formula	symmetry	system	functional	remark	result
O1 Sn1 Sr1 Te1	Pnma	V_{O} defect	ML-DFT-HSE06	further charges may be stable	(+1/0) charge transition level above the VBM 0.52 eV
Cs3 Hf1 S8 Y3	P1	-	ML-r²SCAN+rVV10	-	effective mass of holes 1.17 m_0
Al4 Be1 Sb4 Te4 Zn3	Pm	-	ML-r²SCAN+rVV10	-	B_0 54 GPa
Mg3V2O8 (magnesium orthovanadate)	P4332	(100)-oriented surface	ML-DFT-r2SCAN	-	E_vac − E_VBM 7.20 eV
LaB6/c-BN(001) interface	-	-	ML-DFT-r2SCAN	-	interface energy E_int 4.20 J m-2
a-Te-S-Sb-Ge (28 at.% S, 14 at.% Sb and 4 at.% Ge, balance Te)	-	-	ML-r²SCAN+D3	a learned potential made the glass	ΔE_form -0.02 eV/atom
As2 Nb9 Se4 Ti3 (01-12) surface	P-3m1	-	ML-DFT-r2SCAN	-	F adsorption energy (r2SCAN) -2.45 eV
Pnnm NiSb2(101) on P-62m CaAgP(10-10)	-	-	ML-r²SCAN+rVV10 with HSE06 band edges	this method failed a lab check	n-type barrier height 0.19 eV
Co15 Se32 Y1 Zn8	R-3m	-	ML-DFT-r2SCAN	-	B_0 91 GPa
Li1 O4 Pr1 Ti1 (100) surface	P4/nmm	from the bulk band edges	ML-DFT-HSE06	4f levels left out	E_vac − E_VBM 6.25 eV
Ag10 Ba2 Bi7 Mg7	I-4m2	-	ML-DFT-r2SCAN	-	plasma frequency ω_p 2.56 eV
H1 I2 Sr1	C2/m	-	ML-r²SCAN+rVV10	-	formation energy -1.36 eV/atom